Estimates for ideal, clean interfaces

Task: estimate the ML-estimated r2SCAN+rVV10 result for a Ni (001)/Sr$_2$TiO$_4$ (001) (K2NiF4 type) stack (remark: this method failed a lab check: a work of adhesion's change between two substrates).
Answer: work of separation 1.19 J/m²

Task: estimate the ML-estimated r2SCAN+rVV10 result for the LaCuO$_3$ (01$\bar{1}$2)/GdScO$_3$ (001) interface (remark: this method failed a lab check: work of separation).
Answer: work of separation 2.82 J/m²

Task: estimate the ML-estimated r2SCAN+rVV10 result for the RuSe$_2$ (100)/ZnTe (100) interface.
Answer: work of separation 1.03 J/m²

Task: estimate the ML-estimated r2SCAN+rVV10 result for P63/mmc Cd(0001) on P6/mmm SrAg5(0001).
Answer: work of separation 1.72 J/m²

Task: estimate the ML-estimated r2SCAN+rVV10 result for the monoclinic HfO$_2$ (10$\bar{1}$)/CdUO$_4$ (010) interface.
Answer: work of separation 1.2 J/m²

Q: What does ML-estimated r2SCAN+rVV10 give for the AlTi$_4$N$_3$ (0001)/SrPd$_5$ (10$\bar{1}$0) interface?
A: The work of separation is 5 J/m².

Task: estimate the ML-estimated r2SCAN+rVV10 result for the ScGe (111)/CuInO$_2$ (01$\bar{1}$2) interface (remark: this method failed a lab check: work of separation).
Answer: work of separation 1.27 J/m²

Q: What does ML-estimated r2SCAN+rVV10 give for the TbAs (100)/MgF$_2$ (101) interface (remark: this method failed a lab check: work of separation)?
A: The work of separation is 0.63 J/m².

Task: estimate the ML-estimated r2SCAN+rVV10 result for the TiH$_2$ (101)/Y$_4$C$_5$ (010) interface.
Answer: work of separation 2.3 J/m²

Q: What does ML-estimated r2SCAN+rVV10 give for Pnnm CrB4(100) on Pa-3 SrN2O6(100) (remark: this method failed a lab check: work of separation)?
A: The work of separation is 2.32 J/m².

Task: estimate the ML-estimated r2SCAN+rVV10 result for Cmcm AgCuS(010) on Fm-3m CaS(100).
Answer: work of separation 0.38 J/m²

Q: What does ML-estimated r2SCAN+rVV10 give for the NiAl (110)/Co$_2$B (110) interface?
A: The work of separation is 4.09 J/m².

Q: What does ML-estimated r2SCAN+rVV10 give for the YSe (100)/Ba$_2$ZnN$_2$ (110) interface (remark: this method failed a lab check: work of separation)?
A: The work of separation is 1.13 J/m².

Task: estimate the ML-estimated r2SCAN+rVV10 result for the NbTe$_2$ (20$\bar{1}$)/TiIr$_3$ (111) interface.
Answer: work of separation 1.86 J/m²

Q: What does ML-estimated r2SCAN+rVV10 give for the TaAs (001)/HfC (100) interface?
A: The work of separation is 2.77 J/m².

Task: estimate the ML-estimated r2SCAN+rVV10 result for the Ir (111)/MgF$_2$ (101) interface (remark: this method failed a lab check: work of separation).
Answer: work of separation 0.73 J/m²

Q: What does ML-estimated r2SCAN+rVV10 give for Na(110) on ScPO4(100) (zircon structure) (remark: this method failed a lab check: a work of adhesion's change between two substrates)?
A: The work of separation is 0.65 J/m².

Q: What does ML-estimated r2SCAN+rVV10 give for the TaSb$_2$ (20$\bar{1}$)/TaN (11$\bar{2}$0) (P$\bar{6}$2m) interface?
A: The work of separation is 0.75 J/m².

Q: What does ML-estimated r2SCAN+rVV10 give for P63/mmc V2GaC(0001) on R-3m CuInO2(01-12) (remark: this method failed a lab check: work of separation)?
A: The work of separation is 2.91 J/m².

Task: estimate the ML-estimated r2SCAN+rVV10 result for the ZrTe$_2$ (0001)/Ir$_2$P (111) interface.
Answer: work of separation 1.53 J/m²

Task: estimate the ML-estimated r2SCAN+rVV10 result for the Bi$_2$Se$_3$O$_{10}$ (100)/TiO$_2$ (112) (I4$_1$/amd) interface.
Answer: work of separation 0.78 J/m²

Task: estimate the ML-estimated r2SCAN+rVV10 result for the RuO$_2$ (100)/NdRhO$_3$ (100) interface (remark: this method failed a lab check: work of separation).
Answer: work of separation 2.58 J/m²

Task: estimate the ML-estimated r2SCAN+rVV10 result for the Ta$_2$N (10$\bar{1}$0)/Re (10$\bar{1}$1) interface.
Answer: work of separation 4.78 J/m²

Q: What does ML-estimated r2SCAN+rVV10 give for the ThN (100)/CuS$_2$ (100) interface?
A: The work of separation is 2.93 J/m².

Task: estimate the ML-estimated r2SCAN+rVV10 result for P63/mcm Ti5Si3(10-11) on P4/mmm NbRu(101).
Answer: work of separation 4.26 J/m²

Task: estimate the ML-estimated r2SCAN+rVV10 result for C2/m CoGe(001) on I4/mcm Ni2B(211).
Answer: work of separation 3.61 J/m²

Task: estimate the ML-estimated r2SCAN+rVV10 result for Fm-3m Ag(111) on R3c BiFeO3(11-20) (remark: this method failed a lab check: work of separation).
Answer: work of separation 0.91 J/m²

Q: What does ML-estimated r2SCAN+rVV10 give for the ScNbO$_4$ (010)/Li$_2$ZrF$_6$ (10$\bar{1}$0) interface?
A: The work of separation is 1.23 J/m².

Task: estimate the ML-estimated r2SCAN+rVV10 result for the CaF$_2$ (110)/LaSeF (10$\bar{1}$0) interface.
Answer: work of separation 0.68 J/m²

Task: estimate the ML-estimated r2SCAN+rVV10 result for the hexagonal La (0001)/ThN (100) interface.
Answer: work of separation 1.97 J/m²

Task: estimate the ML-estimated r2SCAN+rVV10 result for the SrN$_2$O$_6$ (100)/BaWO$_4$ (001) interface.
Answer: work of separation 0.69 J/m²

Q: What does ML-estimated r2SCAN+rVV10 give for I4/mcm Mo5Ge3(100) on Fd-3m YNi2(100)?
A: The work of separation is 2.92 J/m².